| Crystal | Space group | Method | Hydrostatic bulk modulus [GPa] |
|---|---|---|---|
| GaSiTe | P63mc | ML-r2SCAN | 27 |